LaY3Sb4 in Cmmm was studied in ML-r2SCAN+rVV10, where its shear modulus equals 38.7 GPa. monoclinic PbCa11Mg17 in Cm was studied in ML-r²SCAN, where its shear modulus equals 15.9 GPa.